Surrogate-model predictions

## In4Sn3O12(01-1) with a VTc(110) overlayer
surrogate r2SCAN+rVV10 results
remark: this method failed a lab check: work of separation
work of separation: 2.9 J m-2

## Mo3Ge(100) with an Au(111) overlayer
surrogate r2SCAN+rVV10 results
work of separation: 3.1 J m-2

## WC(10-10) with a Ta2N(0001) overlayer
surrogate r2SCAN+rVV10 results
work of separation: 6.4 J m-2

## Fm-3m Cs2SnCl6(110) on F-43m LuNiSb(110)
surrogate r2SCAN+rVV10 results
work of separation: 1.5 J m-2

## Zr5Ge3(10-10) with a NdPt2(100) overlayer
surrogate r2SCAN+rVV10 results
work of separation: 3.5 J m-2

## P4/mmm CoPt(001) on F-43m CdSe(100)
surrogate r2SCAN+rVV10 results
remark: this method failed a lab check: work of separation
work of separation: 2.2 J m-2

## Na(110) with a V3Sb(110) overlayer
surrogate r2SCAN+rVV10 results
work of separation: 1.3 J m-2

## BaGeO3(001) with a Mo5Ge3(110) overlayer
surrogate r2SCAN+rVV10 results
remark: this method failed a lab check: work of separation
work of separation: 1.1 J m-2

## interface between Al(111) and baddeleyite-type ZrO2(−111)
surrogate r2SCAN+rVV10 results
remark: this method failed a lab check: a work of adhesion's change between two substrates
work of separation: 1 J m-2

## Cu2MgSiS4(010) with a RuAl(111) overlayer
surrogate r2SCAN+rVV10 results
remark: this method failed a lab check: work of separation
work of separation: 2 J m-2

## CaF2(110) with a Zn2PN3(100) overlayer
surrogate r2SCAN+rVV10 results
work of separation: 0.8 J m-2

## BaAg5(0001) with a TiRu(100) overlayer
surrogate r2SCAN+rVV10 results
work of separation: 2.7 J m-2

## PbS(111) with a MoP(10-11) overlayer
surrogate r2SCAN+rVV10 results
remark: this method failed a lab check: work of separation
work of separation: 1 J m-2

## P4/mmm CoPt(001) on I41/a CaWO4(001)
surrogate r2SCAN+rVV10 results
remark: this method failed a lab check: work of separation
work of separation: 1.4 J m-2

## Nb6C5(11-1) with an Ir3Si(101) overlayer
surrogate r2SCAN+rVV10 results
work of separation: 4.1 J m-2

## P4132 Mo3Al2C(110) on F-43m GaP(110)
surrogate r2SCAN+rVV10 results
remark: this method failed a lab check: work of separation
work of separation: 2.2 J m-2

## Dy2O3(110) with an InGaAs2(100) [zincblende (110)] overlayer
surrogate r2SCAN+rVV10 results
work of separation: 0.7 J m-2

## FePt(001) with a Ni3S2(10-11) overlayer
surrogate r2SCAN+rVV10 results
work of separation: 3.5 J m-2

## SrF2(110) with a PbS(100) overlayer
surrogate r2SCAN+rVV10 results
work of separation: 0.4 J m-2

## AgAuF4(110) with a MoGe2(001) overlayer
surrogate r2SCAN+rVV10 results
remark: this method failed a lab check: work of separation
work of separation: 2.3 J m-2

## CaSe(100) with a HgPo(110) overlayer
surrogate r2SCAN+rVV10 results
remark: this method failed a lab check: work of separation
work of separation: 0.5 J m-2

## TaRuSb(100) with a Zr(10-11) overlayer
surrogate r2SCAN+rVV10 results
remark: this method failed a lab check: work of separation
work of separation: 3.2 J m-2

## Hf5Si3(10-11) with a NbTe2(20-1) overlayer
surrogate r2SCAN+rVV10 results
work of separation: 1.7 J m-2

## CoCr2O4(110) with a FeAs2(101) overlayer
surrogate r2SCAN+rVV10 results
work of separation: 1.3 J m-2